{"formula": "(010)-oriented Ba2Cu5Si2 surface", "sg": "Cmcm", "xc": "ML-r2SCAN", "E_ads(O) from r2SCAN [eV]": -1.82}
{"formula": "YVO4", "sg": "I41/a", "case": "Y migration by the vacancy mechanism, charge: 3, path: the easiest", "xc": "ML-r2SCAN on a learned potential's paths", "migration energy [eV]": 2.88}